{"formula": "Ba3Mn2MoO9", "sg": "P-3m1", "xc": "ML-r²SCAN+U", "perceptual lightness L*": 48.0}